{"formula": "Al6WO12", "sg": "R-3", "xc": "ML-r²SCAN", "average linear thermal expansion coefficient at 300 K [ppm/°C]": 6}
{"formula": "Rh (100) contact to 1L WSi2N4", "xc": "ML-r2SCAN+rVV10", "rigid work of separation [J/m²]": 0.6}
{"formula": "amorphous Sc96Si4 oxynitride with 12% N", "xc": "ML-r2SCAN+rVV10", "remark": "a learned potential made the glass", "material density [g/cm³]": 3.8}
{"formula": "orthorhombic lead pyrovanadate", "sg": "Ima2", "case": "T = 300 K", "xc": "ML-r²SCAN", "kL (no isotope scattering) [W m⁻¹ K⁻¹]": 1.2}